Surrogate-model predictions

When cubic TiRu(110) on top of hexagonal palladium monotelluride (0001) is calculated with ML-predicted r2SCAN+rVV10, the work of separation is 3.3 J/m². We ran ML-predicted r2SCAN+rVV10 on hexagonal terbium(101̄1) on top of cubic cobalt monosilicide (111) and found that its work of separation is 3.9 J/m². When P63/mmc V2GaC(0001) on C2/m Hf2Te(001) is calculated with ML-predicted r2SCAN+rVV10, the work of separation is 2.7 J/m². When R-3m Pt2Te3(0001) on Fm-3m Au(100) is calculated with ML-predicted r2SCAN+rVV10, the work of separation is 1.2 J/m². When cubic rubidium selenide (110) on top of monoclinic copper germanium selenide (010) is calculated with ML-predicted r2SCAN+rVV10, the work of separation is 0.6 J/m². We ran ML-predicted r2SCAN+rVV10 on Fm-3m TaC(100) on P21/c LaTaO4(100) (remark: this method failed a lab check: work of separation) and found that its work of separation is 0.9 J/m². We ran ML-predicted r2SCAN+rVV10 on R-3m SrUO4(01-12) on I-42d CuPN2(110) and found that its work of separation is 1.6 J/m². When hexagonal hafnium diboride (101̄1) on top of cubic boron arsenide (111)A is calculated with ML-predicted r2SCAN+rVV10 (remark: this method failed a lab check: work of separation), the work of separation is 2.7 J/m². When tantalum nitride (112̄0) [P6̄m2] on top of tetragonal copper gallium telluride (103) is calculated with ML-predicted r2SCAN+rVV10 (remark: this method failed a lab check: work of separation), the work of separation is 1.9 J/m². We ran ML-predicted r2SCAN+rVV10 on P6/mmm HfB2(11-20) on Fm-3m SrO(100) (remark: this method failed a lab check: work of separation) and found that its work of separation is 1.9 J/m². When Fd-3m MgAl2O4(110) on Fm-3m NaBr(110) is calculated with ML-predicted r2SCAN+rVV10, the work of separation is 0.7 J/m². We ran ML-predicted r2SCAN+rVV10 on trigonal lanthanum oxide (0001) on top of orthorhombic barium titanate (100) and found that its work of separation is 1.6 J/m². We ran ML-predicted r2SCAN+rVV10 on Fm-3m TaN(100) on Pmmn Ag3Sn(001) and found that its work of separation is 1.4 J/m². When orthorhombic dinickel germanide (101) on top of orthorhombic BiTi₈O₇(010) is calculated with ML-predicted r2SCAN+rVV10, the work of separation is 2.4 J/m². We ran ML-predicted r2SCAN+rVV10 on I4/mcm Ta2Ni(211) on Fm-3m Ca(100) and found that its work of separation is 2.2 J/m². We ran ML-predicted r2SCAN+rVV10 on the cerium(111)–BaO-terminated cubic perovskite-structured barium zirconate (001) interface (remark: this method failed a lab check: a work of adhesion's change between two substrates) and found that its work of separation is 1.2 J/m².